Surrogate-model predictions

estimated HSE06 predicts that Te occupying one Si site adjacent to the B-on-C substitution in 3C-SiC has a complex binding energy, B_C(-1) + Te_Si(+2) → B_C–Te_Si(+1) of 1.81 eV.

surrogate HSE06 gives La on Hf's site next to P on O's site in monoclinic HfO2 a E_B (neutral) of 2.69 eV.

surrogate HSE06 predicts that the Cd_Ga-Zn_Ga complex in wurtzite GaN (P63mc) (remark: shallow levels aren't counted) has a ε(+1/0) − E_V of 0.08 eV.

ML-predicted HSE06 gives the Al_Ga-Cd_Ga complex in beta-Ga2O3 (C2/m) a charge-neutral pair binding energy of 0.07 eV.

surrogate HSE06 gives the Li interstitial immediately neighbouring the Ge_B substitutional defect in cubic BN a binding energy with pair and constituents neutral of 2.82 eV.

estimated r2SCAN gives the -1 state of P on interstitial sites in ZnO (P63mc) (wurtzite) a migration barrier of 1.16 eV.

ML-HSE06 gives a single F interstitial and a vacant O site on neighbouring sites in α-quartz SiO2 (remark: shallow levels aren't counted) a position of the +1/-1 level above the VBM of 4.61 eV.

estimated HSE06 predicts that interstitial chromium diffusion in HfZrO4 (Pc) (ordered ferroelectric, charge +3) has a migration barrier of 2.67 eV.

surrogate r2SCAN gives mobile interstitial Ta, q = +2 in anatase TiO2 a diffusion barrier of 1.54 eV.

surrogate HSE06 predicts that Ag on B's site next to Y on B's site in zinc-blende BAs (remark: shallow levels aren't counted) has a transition level above valence band (0/-1) of 0.85 eV.

surrogate HSE06 predicts that a complex of Zn replacing a Mo atom and a H atom at an interstitial site in bulk 2H-MoS2 has a binding energy with pair and constituents neutral of 1.74 eV.

ML-estimated HSE06 gives the Se_O-Cr_i complex in bixbyite Sc2O3 a defect-pair binding energy for Se_O(+3) + Cr_i(+3) → Se_O–Cr_i(+6) of -1.51 eV.

estimated HSE06 predicts that one Mn atom in place of a host Zr atom in the first coordination shell of one Ni atom in an interstitial position in zircon-type ZrSiO4 has a binding energy (positive if they attract) (Mn_Zr(0) + Ni_i(+1) → Mn_Zr–Ni_i(+1)) of 1.56 eV.

surrogate HSE06 gives a complex of the C_N substitutional defect and the C interstitial at nearest-neighbour separation in β-Si3N4 a binding energy (positive if they attract) (between neutral defects) of 2.74 eV.

ML-estimated hybrid DFT (HSE06) predicts that a defect pair of Cl at the O position and a vanadium interstitial in corundum (Al₂O₃) has a binding energy of the complex (energy released on pairing) for neutral defects of 1.93 eV.

ML-estimated HSE06 gives the Ag_Si-C_i pair in c-Si a pair binding energy for a Fermi level at the conduction band's bottom of 1.45 eV.

ML-estimated HSE06 gives a Li interstitial beside substitutional Sr on the In sublattice in InGaZnO4 (P2/m) (an ordered alloy) (remark: shallow levels aren't counted) a +1/0 charge-state transition energy above the VBM of 0.19 eV.

ML-predicted HSE06 predicts that Sc on Sn's site next to a vacancy of Sn in tetragonal rutile SnO2 has a binding energy (positive if they attract) (Sc_Sn(-1) + v_Sn(0) → Sc_Sn–v_Sn(-1)) of 0.9 eV.

estimated r2SCAN gives La migration by the vacancy mechanism in NiSi2 (Fm-3m) (fluorite-type, on Ni's site, paired with a vacancy of Ni) a kinetic barrier to long-range diffusion of 3.17 eV.

ML-predicted HSE06 predicts that Ca substituting for W as a nearest neighbour of one Co atom in an interstitial position in bulk 2H-WSe2 (remark: shallow levels aren't counted) has a position of the -1/-2 level above the VBM of 0.79 eV.

ML-estimated HSE06 gives Li on the Ge site paired with Mo in place of one Ge atom in hexagonal GeO2 (remark: shallow levels aren't counted) a transition level above valence band (0/-1) of 2.56 eV.

surrogate r2SCAN gives the W interstitial [+6] in rhombohedral LaAlO3 a migration barrier of 3.95 eV.

estimated HSE06 predicts that a vacancy on the O sublattice with Mn on the La sublattice as its nearest neighbour in hexagonal La2O3 (P-3m1) (remark: shallow levels aren't counted) has a ε(-3/-4) above the valence band maximum of 5.1 eV.

surrogate r2SCAN gives S migration by the vacancy mechanism in ZnSe (F-43m) (zinc-blende, on Se's site, paired with a vacancy of Se, charge 0) a migration energy of 2.25 eV.